However they are worded, all statements below give machine-learned estimates of the named method's results, not calculations or measurements. Some random noise has been added.

Entry for W(110) on SiO2(0001) (quartz structure) with 0.27 ML of Cl trapped beneath the film (remark: not checked against measurements): estimated r2SCAN relaxed separation work (lower of the values for leaving the impurity on the film or on the substrate) = about 0.0 J/m2.
With the estimated HSE06 functional, the pair binding energy (neutral charge states, negative if unbound) for substitutional P and Cr at an interstitial site in adjacent positions in the germanium lattice works out to 0.3 eV.
In this work, the neutral-interstitial binding energy for the complex formed when an interstitial Ag atom joins a monovacancy with one As substituted in its first shell in Ge (Fd-3m) at the estimated HSE06 level is 3.7 eV.
Here the binding energy (energy released when two neutral defects form a neutral pair) for the F_Se substitutional defect immediately neighbouring an added F atom on top of the layer in monolayer MoSe2 is given by estimated HSE06 as 1.7 eV.
Result for the Sn(100)-on-ruthenium diboride-type OsB2(210) interface carrying 8.4e14 atoms/cm² of O (remark: this method has passed no lab check, and failed one on pairs that react), estimated r2SCAN+rVV10 level, separation energy per unit area (after relaxation, impurity kept on the side that minimizes the energy): about 1.9 J/m².
The total binding energy (fully separated minus clustered, neutral charge states throughout) for a vacancy whose nearest neighbours include one Be and one Sn in silicon, according to estimated HSE06, is 2.9 eV.
Estimated r2SCAN+rVV10 predicts the interfacial work of separation (both surfaces relaxed, impurity retained by the one that binds it more strongly) for Au(111) on NbN(001) (rock salt structure) with Mn at a coverage of 3/4 ML between them (remark: this method has passed no lab check, and failed one on pairs that react) to be about 4.0 J/m2.
Density functional theory with estimated HSE06 puts the trapping energy (energy released when the neutral cluster binds one more neutral interstitial) for the defect in silicon made by adding interstitial C to the vacancy-centred BV cluster at 5.83 eV.
If estimated HSE06 is used for S at an interstitial site trapped by the vacancy-centred Sn2V cluster in Ge (Fd-3m) (remark: all defects neutral), the resulting interstitial trapping energy is 2.7 eV.
In the case of the Ir2Si/SiGe(001) interface with Mo at an interstitial site (remark: an idealized interface), the interfacial segregation energy (energy at the preferred interface site, taking the semiconductor interior as zero) from estimated r2SCAN is -1.5 eV.
In this work, the work of adhesion (energy per area to part the interface into relaxed surfaces, leaving the impurity where the energy is lower) for the In(101)/RuSi(110) (caesium chloride structure) interface after the addition of Cr at 13.9 atoms per nm² (remark: not checked against measurements) at the estimated r2SCAN level is about 3.09 J/m2.
If estimated HSE06 is used for the Cr_Mo substitutional defect and one S atom adsorbed on the sheet in adjacent positions in the monolayer MoS2 lattice (remark: all defects neutral), the resulting defect-defect binding energy is about 0.67 eV.
The short answer is that the estimated r2SCAN relaxed separation work (lower of the values for leaving the impurity on the film or on the substrate) for an interface holding 3.9 atoms of N per square nanometre between Al(001) and C49-type HfSi2(111) (remark: not checked against measurements) is 1.6 J/m².
Note on a single Sn atom replacing Si in the interfacial region of ZrW2 (relaxed from COD 1540828)/Si(110) (remark: an idealized interface): interface segregation energy (lowest-energy interface site minus semiconductor bulk site) with estimated r2SCAN is -0.8 eV.
The short answer is that the estimated r2SCAN dopant segregation energy (positive if the dopant prefers the semiconductor interior to every interface site) for the amorphous HfTiO4/Si(001) interface with an extra O atom between lattice sites (remark: an idealized interface; a learned potential made the glass) is -0.6 eV.
Result for an interface between CoSi and Ge(111) containing In on a host lattice site (remark: an idealized interface), estimated r2SCAN level, dopant segregation energy: -1.60 eV.
System: an interstitial Hf atom where amorphous Zr0.9Al0.1O1.95 meets Si(001) (remark: an idealized interface; a learned potential made the glass); functional: estimated r2SCAN; interface segregation energy: -2.30 eV.
